Machine-learning estimates, not calculations

At the ML-estimated r²SCAN+rVV10 level, P4/nmm BaHCl(001) on Fd-3m ZnRh2O4(100) shows a work of separation of 1.1 J/m2.

At the ML-estimated r²SCAN+rVV10 level, the InTe(100) [Fm$\bar{3}$m]/LiTl(111) [Pm$\bar{3}$m] interface shows a work of separation of 0.9 J/m2.

According to ML-estimated r²SCAN+rVV10, the DyH$_{2}$(111) [Fm$\bar{3}$m]/Ir(111) [Fm$\bar{3}$m] interface has a work of separation of 3.57 J/m2.

At the ML-estimated r²SCAN+rVV10 level, the Tc(10$\bar{1}$1) [P6$_{3}$/mmc]/Ag$_{3}$Sn(100) [Pmmn] interface shows a work of separation of 3.21 J/m2.

According to ML-estimated r²SCAN+rVV10, the Rh(100) [Fm$\bar{3}$m]/BiOBr(001) [P4/nmm] interface (remark: this method failed a lab check: work of separation) has a work of separation of 0.88 J/m2.

At the ML-estimated r²SCAN+rVV10 level, I-42d CuGaS2(110) on Immm LiC(112) shows a work of separation of 0.98 J/m2.

At the ML-estimated r²SCAN+rVV10 level, the Ti$_{5}$Al$_{2}$C$_{3}$(0001) [R$\bar{3}$m]/Ca(111) [Fm$\bar{3}$m] interface shows a work of separation of 2.03 J/m2.

At the ML-estimated r²SCAN+rVV10 level, the FePt(001) [P4/mmm]/RhSi(111) [P2$_{1}$3] interface shows a work of separation of 3.88 J/m2.